* Ge3MnNi4 (Pca21): ML-r2SCAN meta-GGA shear modulus 57 GPa
* AgRhS2 (R-3): ML-r²SCAN+rVV10 shear modulus 22.9 GPa
* CrIn2O8Pu (Cmmm): ML-r2SCAN meta-GGA shear modulus 69 GPa
* NbCrCo2 (P-3m1): ML-r2SCAN meta-GGA shear modulus 76 GPa
* Bi3Ga3In4N2O12 (P-6m2): ML-r2SCAN meta-GGA shear modulus 51 GPa
* Sn4AuPd3 (P31m): ML-r2SCAN meta-GGA shear modulus 30.4 GPa
* MoNi4Pt5 (P4/mmm): ML-r2SCAN meta-GGA shear modulus 103 GPa
* Ti5Fe6Ga (Cmmm): ML-r2SCAN meta-GGA shear modulus 115 GPa
* CoGa6Se5 (C2/m): ML-r2SCAN meta-GGA shear modulus 25.1 GPa
* Sc5Si3 (P63/mcm): ML-r2SCAN meta-GGA shear modulus 75 GPa
* Ca23Hf4MnO32 (Cmmm): ML-r2SCAN meta-GGA shear modulus 72 GPa
* Cr3Gd2O12 (Pbcn): ML-r2SCAN meta-GGA shear modulus 16.8 GPa